Predictions of a model fitted to DFT for real and hypothetical materials (not simulated directly)

formula	space group	system	method	result
monoclinic intermetallic La<sub>2</sub>AuZn<sub>2</sub>	C2/m	-	ML-DFT-r2SCAN	energy of formation -0.53 eV/atom
monoclinic Hg<sub>4</sub>SeS<sub>3</sub>	C2	temperature: 300	ML-DFT-r2SCAN	mean lattice thermal conductivity with one isotope of each element at 300 K by the Boltzmann equation in r2SCAN 0.72 W/(m K)
La2Lu3Ru2Pt3O15F5	C2	-	ML-DFT-r2SCAN	bulk modulus 159 GPa
MoNi<sub>3</sub>/Ge (100) Schottky contact	-	-	ML-DFT-r2SCAN	interface energy 0.60 J/m²